{"compound": "crystalline Ti3VC4 on top of a-Al2O3", "method": "ML-DFT (r2SCAN)", "remark": "a learned potential made the glass", "unrelaxed work of separation [J/m²]": 1.0}
{"compound": "crystalline Ta3AlN4 on top of a-ZrO2", "method": "ML-DFT (r2SCAN)", "remark": "a learned potential made the glass", "unrelaxed work of separation [J/m²]": 2.3}
{"compound": "W3Tc on top of a-SiO2", "method": "ML-DFT (r2SCAN)", "remark": "a learned potential made the glass", "unrelaxed work of separation [J/m²]": 1.8}
{"compound": "AuTi on top of a-HfO2", "method": "ML-DFT (r2SCAN)", "remark": "a learned potential made the glass", "unrelaxed work of separation [J/m²]": 2.9}